Rough figures, taken from calculations and perturbed at random.

The short answer is that the approximate HSE ΔEm for 3D migration for interstitial Ag (Ag_i) diffusion in anatase TiO2 (q=+2, unpaired electrons: 1) is 1.17 eV.
Within the approximate HSE approximation, the band offset shift (AlAs − GaAs) for O substituting for As at the AlAs/GaAs(001) heterointerface (1.56×10¹⁴ per cm²) (remark: a nearly equal site gives another shift) takes the value 0.0 eV.
For Mn migration by the interstitial mechanism in LiTaO3 (R3c, rhombohedral, charge +3, unpaired electrons: 4), the upper-bound estimate of the three-dimensional migration energy barrier at the approximate r²SCAN level of theory is about 2.7 eV.
Our approximate HSE estimate of the metastable (4+/3+) CTL below the CBM for a nearest-neighbor La_Hf–N_O pair in HfO2 (Pca21) (remark: La_Hf–N_O(+4) has rearranged away from the named sites; La_Hf–N_O(+4) may not be converged) is 5.19 eV.
In the approximate HSE06 with spin–orbit coupling description of the phosphorus impurity occupying silicon site 2 in plane 4, surrounded by 4 Si, at an amorphous Co0.50Si0.50 contact on silicon (sample 1), the electron Schottky barrier shift ΔφBn is -0.7 eV.
At the approximate r²SCAN level, the work of separation W_sep without relaxation for BeZr on amorphous HfO2 (remark: a learned potential made the glass) is 3.20 J/m2.
Evaluating the complex binding energy for (N_Si-Sn_Si)⁰ formed from N_Si⁰ + Sn_Si⁰ (positive = bound) for a nearest-neighbor N_Si–Sn_Si pair in Si with approximate HSE gives 0.44 eV.
The approximate HSE prediction for the complex binding energy for neutral pair from neutral constituents (positive = bound) of C on Ga's site next to C on Ga's site in wurtzite GaN (P63mc) is about 1.15 eV.
In this work, the activation energy of the diffusion coefficient for Mg migration by the vacancy mechanism in Rh (Fm-3m, fcc, on Rh's site, paired with a vacancy of Rh) at the approximate r²SCAN level is about 3.4 eV.
